Output of a DFT surrogate for possibly hypothetical materials.

single-layer MoSi₂N₄ contacted by Ti₃C₂Cl₂ by ML-r2SCAN+rVV10 => unrelaxed work of separation 0.29 J/m²